ML-DD-RSH-CAM gives a missing O atom (V$_{O}$) in BaCu$_{2}$O$_{2}$ (No. 166) (remark: further charges may be stable) a (+/0) charge transition level above the VBM of 1.52 eV.